Machine-learning estimates, not calculations

When the chlorine–iron complex (Cl(i)–Fe(Ga)) in zinc-blende GaP (F-43m) is calculated with estimated hybrid DFT (HSE06) (remark: shallow levels aren't counted), the (0/1−) level's depth below the conduction band minimum is 0.76 eV.
We ran ML-predicted hybrid DFT (HSE06) on F on N's site next to Zr on B's site in BN (F-43m) (remark: shallow levels aren't counted) and found that its (3+/2+) level's depth below the conduction band minimum is 3.65 eV.
When the titanium–chlorine complex (Ti(C)–Cl(C)) in cubic diamond (C) is calculated with ML-estimated hybrid DFT (HSE06) (remark: shallow levels aren't counted), the (0/1−) level's depth below the conduction band minimum is 1.26 eV.
We ran ML-estimated hybrid DFT (HSE06) on W on Sn's site next to interstitial Cl in rutile SnO2 (P42/mnm) (remark: shallow levels aren't counted) and found that its (2+/1+) level's depth below the conduction band minimum is 0.78 eV.